Estimates, from a fitted model

For each compound: ML-estimated index n; ML-estimated thermal conductivity [W/(m K)]; ML-estimated characteristic Debye temperature [K]; ML-estimated energy of formation [eV per atom]; ML-estimated hardness [HV]
(SeH4)2PtCl6 | 1.9, 1.30, 172, -0.51, 83
Cs3MoBrCl8 | 1.8, 0.499, 134, -1.64, 82
KFeBr3 | 1.8, 0.87, 156, -1.32, 73
RbBaMnO3F | 2.0, 1.44, 309, -2.60, 429
AlRuSbO6 | 2.3, 10.9, 631, -1.98, 1581
K2NaGaF6 | 1.4, 2.93, 398, -3.13, 209
Na2TcI6 | 2.4, 0.60, 116, -0.75, 73
TeBr6O2F8 | 1.8, 0.91, 141, -0.94, 109
F3As | 1.5, 1.29, 186, -2.19, 89
Ca3AlIr3N5O23 | 1.9, 1.84, 294, -1.17, 295
BAsCuO5 | 1.8, 6.0, 469, -1.68, 747
MnIn2CoO6 | 2.5, 3.50, 425, -1.77, 994
Ag2HgI2O | 2.4, 0.291, 95.0, -0.38, 91
InP0.92As0.08 | 3.2, 21.1, 298, -0.35, 486
LiNdW2O8 | 2.0, 2.52, 332, -2.69, 484
Rb2Hg2S3F12 | 1.5, 0.58, 155, -2.02, 95